Note: every value here is a machine-learned estimate of the named method's result; none was calculated or measured. Some random noise has been added.

The value we adopt for the ML-predicted HSE06 defect-pair binding energy (all species neutral, positive for attraction) of substitutional As in the first coordination shell of the Cl-on-Ge substitution in germanium is about 1.42 eV.
If ML-predicted r2SCAN+rVV10 is used for the TiAl(101)/CaF2(111) (fluorite structure) stack with N at a coverage of 2/3 ML between the layers (remark: this method failed a lab check: a work of adhesion's change between two substrates), the resulting film-substrate work of separation (including relaxation, with the impurity remaining on the surface where it is more stable) is about 0.5 J/m2.
Here the bulk-to-interface transfer energy (dopant energy at the best interface site minus that in the semiconductor) for an interstitial Mo atom at the Y5Ge3/Si(001) interface (remark: an idealized interface) is given by ML-predicted r2SCAN as -1.9 eV.
In the ML-predicted r2SCAN description of RuO2 (rutile type) on Si(110) with substitutional N at the interface (remark: an idealized interface), the energy of segregation (dopant at the optimal interface site minus dopant in the semiconductor) is -3.4 eV.
For Cr at an interstitial site attached to a vacancy with two P on neighbouring lattice sites in Si (remark: all defects neutral), ML-predicted HSE06 gives the interstitial trapping energy as about 3.2 eV.
Here the binding energy for Ta on the Ge sublattice and Be at a site normally held by Ge in adjacent positions in the SiGe, ordered as zinc blende (the real alloy is random) lattice (remark: all defects neutral) is given by ML-predicted HSE06 as 1.0 eV.
For the nearest-neighbour configuration of substitutional P on the O site and P on the O sublattice in polar orthorhombic HfO2, the complex binding energy (sum of the two neutral formation energies minus that of the neutral pair) expected from ML-predicted HSE06 is about 1.10 eV.
The table lists the ML-predicted HSE06 binding energy (drop in energy from two distant neutral defects to one neutral pair) for a complex of an interstitial Co atom and the As-on-Si substitution at nearest-neighbour separation in SiGe, ordered as zinc blende (the real alloy is random) as 0.3 eV.
System: the Zn interstitial where Al meets SiGe(001) (remark: an idealized interface); functional: ML-predicted r2SCAN; minimum segregation energy (interface minus semiconductor interior, at the most favourable site): -2.1 eV.
As for anti-CdI2-type Nb2C(01-11) coated with CuAu(101), with O at a dose of 3.8e14 cm^-2 at the boundary (remark: this method has passed no lab check, and failed one on pairs that react), the relaxed separation energy per unit area with ML-predicted r2SCAN+rVV10 comes out at about 1.6 J/m2.
For the amorphous Ta0.6Si0.4O2.3/Si(001) interface with Ga occupying one Si site (remark: an idealized interface; a learned potential made the glass), the best-site segregation energy at the ML-predicted r2SCAN level of theory is 0.1 eV.
ML-predicted r2SCAN | the Cr(110)/Ta2C(01-11) (anti-CdI2 structure) junction incorporating 9.2 S atoms per square nanometre (remark: not checked against measurements) | work of separation after relaxation | about 1.6 J/m²
